ML-r²SCAN gives Ce2Fe2In in P4/mbm a hydrostatic bulk modulus of 59 GPa.
ML-r²SCAN predicts that orthorhombic ErMn3 in Pnma has a hydrostatic bulk modulus of 61 GPa.
ML-r²SCAN gives monoclinic Ca3TaNb2Ge6 in C2 a hydrostatic bulk modulus of 89 GPa.
ML-r²SCAN+rVV10 predicts that monoclinic Ra3S4I2 in C2/c has a hydrostatic bulk modulus of 30 GPa.
ML-r²SCAN gives KNaV3As5O18 in C2/c a hydrostatic bulk modulus of 56 GPa.
ML-r²SCAN gives trigonal BaSiSn2Ga2 in P-3m1 a hydrostatic bulk modulus of 47 GPa.
ML-r²SCAN gives orthorhombic TbMoSe2 in Pnma a hydrostatic bulk modulus of 88 GPa.
ML-r²SCAN predicts that Y14Hf6Ge6Pd4Rh7 in P4/mbm has a hydrostatic bulk modulus of 103 GPa.
ML-r²SCAN gives tetragonal SrW2Ni9 in I41/amd a hydrostatic bulk modulus of 182 GPa.
ML-r²SCAN+rVV10 predicts that monoclinic ordered AsTe1.5Se0.5 in P2/m has a hydrostatic bulk modulus of 29 GPa.
ML-r²SCAN gives orthorhombic Y2Be2Ni3Pd3 in Aem2 a hydrostatic bulk modulus of 138 GPa.
ML-r²SCAN gives rhombohedral TiZr2Ga9 in R-3m a hydrostatic bulk modulus of 103 GPa.